Estimates, from a fitted model

Columns: ML-estimated volume per atom V₀ [Å³]; ML-estimated bulk modulus [GPa]; ML-estimated thermal conductivity [W/(m K)]; ML-estimated Young's modulus [GPa]; ML-estimated Debye temperature θ_D [kelvin]
Cu3Tl2Hf3Na3F23: 13.78 52 1.30 67 300
CuAsH6C6NO3: 10.87 15.6 2.14 22.1 280
Ni0.15Zn0.85HfF6: 14.40 44.4 2.69 77 330
Cl3KO13V2 (Ima2): 14.99 19.1 1.33 31.3 280
AlMgY (P-62m): 23.4 61 3.99 101 410
LiH4C4IN2O3: 12.79 11.4 1.68 17.2 240
AgSnEuO4 (Pbcm): 13.97 125 3.10 115 320
Cs4K2CuSi2S8 (P42/mnm): 30.0 20.6 0.53 24.6 180
OsNa5O6: 11.87 57 2.94 78 380
YNb4CN4: 11.36 266 23.0 392 560
WIn2O6: 12.09 184 10.2 207 450
GaZn: 16.91 68 74 83 290
VNaP2C7: 14.71 45.4 7.6 68 420
Hf2Rb5F13: 18.09 26.5 1.18 34.0 220
H4C4SNFO: 11.01 10.9 1.87 14.8 250
Ca2Nd0.19Mn0.81MoO6: 12.37 127 1.97 144 470
Tb0.97Nd0.03B2Si2 (P4/mbm): 13.63 131 31.6 205 520
TiH6C2NOF3: 9.54 15.8 1.50 23.6 310
AgEuGdSe3 (Pnma): 25.6 50 0.91 62 200
ScAs3H4S6O: 18.96 16.7 1.20 26.4 230
Mg3Ca7O15: 12.13 108 3.77 151 570
IrMgNd2O6: 12.08 167 3.63 176 410
Li2ZrCd3C5O15: 11.12 82 2.33 88 410
HoBMoO6 (P2_1/c): 11.64 116 2.94 126 420